Approximate values: calculated results with some random noise added.

For C migration by the interstitial mechanism in Mo (Im-3m, bcc), the migration barrier for 3D percolation at the approximate r²SCAN level of theory is about 1.11 eV.
What does approximate r²SCAN give for the migration barrier for 3D percolation of vacancy-assisted diffusion of substitutional ruthenium on molybdenum sites in bcc molybdenum? about 1.2 eV.
The short answer is that the approximate HSE migration barrier for 3D percolation for Co migration by the interstitial mechanism in ZnS (F-43m, zinc-blende, charge +2, unpaired electrons: 3) is about 0.6 eV.
The approximate HSE prediction for the migration barrier for 3D percolation of nitrogen diffusing interstitially in zircon-type ZrSiO4 (triply positive) is 3.02 eV.
For a system consisting of argon diffusing interstitially in cuprite copper(I) oxide (net charge 0), the approximate r²SCAN migration barrier for 3D percolation is 0.43 eV.
Next is arsenic diffusing interstitially in zinc-blende ZnSe (singly negative) (remark: In r2SCAN, at the highest saddle, a mostly filled level lies 0.18 eV above the host's conduction edge, so with that method's gap the defect may not hold this charge there), where approximate HSE puts the migration barrier for 3D percolation at about 0.9 eV.
System: aluminum diffusing interstitially in bixbyite yttria (triply positive); functional: approximate r²SCAN; migration barrier for 3D percolation: about 1.95 eV.
The approximate r²SCAN migration barrier for 3D percolation for vacancy-assisted diffusion of substitutional platinum on molybdenum sites in bcc molybdenum is 1.57 eV.
For vacancy-assisted diffusion of substitutional tin on gold sites in fcc gold, the approximate r²SCAN migration barrier for 3D percolation is about 0.08 eV.
Based on approximate HSE, the migration barrier for 3D percolation for hydrogen diffusing interstitially in zircon-type ZrSiO4 (singly negative) is estimated at 0.1 eV.
For reference, the approximate HSE migration barrier for 3D percolation for vacancy-assisted diffusion of substitutional titanium on gallium sites in zinc-blende gallium arsenide (doubly negative) is about 1.9 eV.
The approximate r²SCAN prediction for the migration barrier for 3D percolation of sulfur diffusing interstitially in bixbyite yttria (doubly negative) (remark: In r2SCAN a form with the displaced host atom further from the guest, or the host further rearranged, lies up to 1.1 eV below the lowest compact form) is about 1.46 eV.
Result for Sn migration by the interstitial mechanism in ZrSiO4 (I41/amd, zircon-type, charge 0), approximate HSE level, migration barrier along [0 0 1]: 0.31 eV.
The approximate HSE value of the migration barrier for 3D percolation for Si migration by the interstitial mechanism in ZnTe (F-43m, zinc-blende, charge 0) is 0.8 eV.
The approximate r²SCAN number for the 2D migration barrier in the (0 0 1) plane of aluminum diffusing interstitially in 4H-silicon carbide (triply positive) is 2.10 eV.
